largely disordered Y₃Pd/HfO₂ stack by ML-DFT-r2SCAN (remark: a learned potential made the glass) → rigid work of separation 4.10 J/m²
Sr4P2Cl5 (Immm), (001) surface by ML-r2SCAN+rVV10 → surface energy σ 0.33 J/m²
MoSi₂(110)/InSe monolayer junction by ML-r2SCAN+rVV10 → unrelaxed W_sep 0.79 J/m²
AgCuHgSiS4 (I-4), Cl on S's site by ML-DFT-HSE06 (remark: further charges may be stable) → (+/0) defect level above the top of the valence band 1.40 eV
Rb₁₂Ba₃Zn₃Sb₇N (P2₁/c) by ML-r2SCAN+rVV10 → conduction-band effective mass 0.52 mₑ
ordered PdNi₂Ga₀.₅Al₀.₅ (P4/mmm) by ML-DFT-r2SCAN → K_0 191 GPa
NbSn₂/α-Ga₂O₃(0001) Schottky junction by ML-r2SCAN with HSE06 band edges (remark: this method failed a lab check) → n-type Schottky barrier 1.13 eV
Sr₈AgCr₂ (C2/m) by ML-DFT-r2SCAN → G 8.7 GPa
largely disordered LaPt on amorphous HfO2 by ML-DFT-r2SCAN (remark: a learned potential made the glass) → rigid work of separation 3.24 J/m²
As₀.₀₈Te₀.₁₂Se₀.₁S₀.₇ glass by ML-r2SCAN+D3 (remark: a learned potential made the glass) → estimated E_gap (excl. tail states) 1.72 eV
YAu₂ (Fd3̄m) by ML-r2SCAN, quasi-harmonic to first order → r²SCAN orientation-averaged coefficient of linear thermal expansion at 300 K 15.1 ppm/K
(212) Y₁₀GaNi₁₃Sb₄ surface (P4/mmm) by ML-RPBE → CO adsorption energy (RPBE) -1.89 eV
YAs2O7 (P21) by ML-DFT-r2SCAN → m_h* 10.5 mₑ
(102) chalcopyrite silver aluminium telluride surface, from the bulk band edges by ML-DFT-r2SCAN → valence band maximum below the vacuum level 5.37 eV
(112̄1) Hf₆Nb₃Al₄Ni₅ surface (P6̄2m) by ML-DFT-r2SCAN → surface energy σ 2.21 J/m²
(101̄) AgZn₃Pd(NpO₄)₃ surface (C2/c) by ML-r2SCAN+rVV10 → surface energy σ 1.06 J/m²
Mn₄BiSbSe₆ (C2/m) by ML-DFT-r2SCAN → G 24.1 GPa
scandium silicon aluminum oxynitride glass (Si/(Sc+Si+Al) = 0.43, Al/(Sc+Si+Al) = 0.06, N/(N+O) = 0.39) by ML-DFT-HSE06 (remark: a learned potential made the glass) → estimated band gap including tail states 4.03 eV
Ta2VCo4 (I4/mmm), (001) surface by ML-DFT-r2SCAN → electron work function 4.30 eV
Na₃In₃Sn₅ (P4̄3m) by ML-DFT-r2SCAN → plasma energy ħω_p 1.35 eV
SnDy₂O₄ (P4/n) by ML-r2SCAN+rVV10 (remark: without LO-TO splitting) → highest-frequency Γ mode without LO–TO splitting 650 cm-1
Ca2Pt4ZnGa3 (P-4m2) by ML-DFT-r2SCAN → plasma energy ħω_p 4.56 eV
Mo₅Si₃/AlN(0001) Schottky junction by ML-r2SCAN with HSE06 band edges (remark: this method failed a lab check) → n-type Schottky barrier 2.44 eV
Sr₂(SO₃)F₂ (Pnma) by ML-DFT-HSE06 → estimated band gap 6.78 eV
Mg8Sc6Ru5Rh (P3m1) by ML-DFT-r2SCAN → G 33.7 GPa
CuBi₆AsPdS₁₁ (Cm), neutral S vacancy (VS), in the sulfur-rich limit by ML-DFT-r2SCAN → formation energy 0.65 eV
MgRu₂Ge₂ (I4/mmm) by ML-DFT-r2SCAN → G 46.1 GPa
Ba₃LaInS₆ (R3̄c) by ML-DFT-HSE06 → estimated band gap 3.28 eV
LiLaSn₂ (Fm3̄m) by ML-r2SCAN+rVV10 → G 21.6 GPa
Hf₀.₃₆Te₀.₄₈Se₀.₁₆ glass by ML-r2SCAN+rVV10 (remark: a learned potential made the glass) → formation energy -0.81 eV per atom
(010) ZnAl₂As₂Te surface (Pmn2₁), from the bulk band edges by ML-DFT-HSE06 → valence band maximum below the vacuum level 5.35 eV
Pb₁₄H₃₂Gd₂O₂₈ (P1̄) by ML-DFT-HSE06 → estimated band gap 3.33 eV